ML-evGW0 predicts that CsBiO2 [Cmcm, no. 63] has a predicted band gap Eg of 4.19 eV.
ML-DFT-HSE06 gives ZnV2Se4 [I41/amd, no. 141] a predicted band gap Eg of 1.02 eV.
ML-HSE06+D3 predicts that NaZn2AlS4 [Pmn21, no. 31] has a predicted band gap Eg of 3.90 eV.
ML-GW (G0W0@r²SCAN) predicts that Ba10Hf3TiN12 [P-1, no. 2] has a predicted band gap Eg of 2.37 eV.
ML-DFT-HSE06 gives Na2Sn2Te3 [P21/c, no. 14] a predicted band gap Eg of 1.23 eV.
ML-DFT-HSE06 predicts that Gd4B2TeCO14 [Pnma, no. 62] has a predicted band gap Eg of 4.77 eV.
ML-DFT-HSE06 predicts that PoO2 [Pbca] has a predicted band gap Eg of 3.07 eV.
ML-DFT-HSE06 gives Ca3In2As2O11 [P63/mcm, no. 193] a predicted band gap Eg of 4.12 eV.
ML-DFT-HSE06 predicts that Ba7SrZr8Ag16Te28Se4 [P-1] has a predicted band gap Eg of 1.20 eV.
ML-DFT-HSE06 gives Na4Al3Si3O12Br [P-43n] a predicted band gap Eg of 6.08 eV.
ML-DFT-HSE06 predicts that TlAgBa2S4 [Pmn21, no. 31] has a predicted band gap Eg of 1.83 eV.
ML-DFT-HSE06 gives Cs2Pt3Se4 [Fmmm, no. 69] a predicted band gap Eg of 2.07 eV.